Estimates, from a fitted model

Sr₅Mg₁₀Ag₃Sb₁₁: ML-estimated transverse sound velocity = 2.44 km/s